Estimated by a model fitted to DFT

At the surrogate r²SCAN+rVV10 level, pyrochlore Bi2Ru2O7(111)/hexagonal Co(0001) shows a work of separation W_sep of 2.44 J m⁻².
At the surrogate r²SCAN+rVV10 level, cubic YIr2(100)/body-centered tetragonal In(001) shows a work of separation W_sep of 2.65 J m⁻².
According to surrogate r²SCAN+rVV10, P6/mmm NbB2(10-11) on I4/mcm Hf2Si(101) has a work of separation W_sep of 3.1 J m⁻².
According to surrogate r²SCAN+rVV10, tetragonal CuAl2(101)/tetragonal Tb2O2Te(102) (remark: this method failed a lab check: work of separation) has a work of separation W_sep of 1.16 J m⁻².
At the surrogate r²SCAN+rVV10 level, I4/mcm CuAl2(110) on R-3c Al2O3(0001) (remark: this method failed a lab check: work of separation) shows a work of separation W_sep of 2.05 J m⁻².
At the surrogate r²SCAN+rVV10 level, CsCl-type ThTe(110)/rock-salt KF(100) (remark: this method failed a lab check: work of separation) shows a work of separation W_sep of 0.62 J m⁻².
At the surrogate r²SCAN+rVV10 level, P63/mmc Mg(0001) on Fd-3m SrPd2(111) shows a work of separation W_sep of 1.65 J m⁻².
According to surrogate r²SCAN+rVV10, tetragonal Hf3Si2(100)/CsCl-type LiTl(111) has a work of separation W_sep of 1.96 J m⁻².